{"compound": "Nd2CAs", "space_group": "R-3m, rhombohedral", "method": "ML-r2SCAN+rVV10", "shear modulus [GPa]": 40.4}